formula	symmetry	method	result
monoclinic MgPd8Te2	C2/m	ML-r2SCAN	plasma energy ħω_p 3.62 eV
tetragonal MnHg15O11	I4/mmm	ML-PBEsol	G-modulus 10.9 GPa